A fitted model's guesses for possibly hypothetical materials (not first-principles results)

We ran ML-r²SCAN on CuCo3P4 (Pm) and found that its B is 180 GPa.
When Er6SeS2O6 (P21212) is calculated with ML-r²SCAN, the B is 108 GPa.
When Cr3GaAl (Pm-3m) is calculated with ML-r²SCAN, the B is 93 GPa.
We ran ML-r²SCAN on Al2FeSi3Ge3 (P4/nmm) and found that its B is 109 GPa.
When U3RuSn7 (C2221) is calculated with ML-r²SCAN, the B is 76 GPa.
We ran ML-r²SCAN on Rh6In2N (Fm-3m) and found that its B is 222 GPa.
We ran ML-r²SCAN on Ga3Ni2Ge2Pd3Pt10 (Cmm2) and found that its B is 211 GPa.
When Zr4BaZn3 (P4/mmm) is calculated with ML-r²SCAN, the B is 69 GPa.
We ran ML-r²SCAN on Zr6Sc2NiPd3 (P3m1) and found that its B is 112 GPa.
When Eu4Zn2CuNiIr2 (Pm) is calculated with ML-r²SCAN, the B is 62 GPa.
When LaRuGe (Pnma) is calculated with ML-r²SCAN, the B is 92 GPa.
When Nb2FeMoAs2 (Pm) is calculated with ML-r²SCAN, the B is 197 GPa.
When Ca3Dy2MgSi5B2O20 (Cm) is calculated with ML-r²SCAN, the B is 124 GPa.
We ran ML-r²SCAN on TbSc2Mn2C6 (I4/mmm) and found that its B is 158 GPa.
When Ca3Cu2Pt4Au8 (Imma) is calculated with ML-r²SCAN, the B is 125 GPa.
When ScCd3SnTe13Ir6Ru (Pmn21) is calculated with ML-r²SCAN, the B is 89 GPa.
We ran ML-r²SCAN on BaZn6In3Mo (Cmmm) and found that its B is 67 GPa.
We ran ML-r²SCAN on ZrNbMn2 (P-3) and found that its B is 90 GPa.
When BaHfPd2 (R-3m) is calculated with ML-r²SCAN+rVV10, the B is 63 GPa.
We ran ML-r²SCAN on Rb4Bi (I4/m) and found that its B is 9 GPa.
We ran ML-r²SCAN on DyNbP (Pnma) and found that its B is 131 GPa.
We ran ML-r²SCAN on Ag3Bi4F24 (I-43d) and found that its B is 28 GPa.
We ran ML-r²SCAN on BaSc4S6 (Cmcm) and found that its B is 76 GPa.
We ran ML-r²SCAN+U on NiMg14MnO16 (Pmmm) and found that its B is 169 GPa.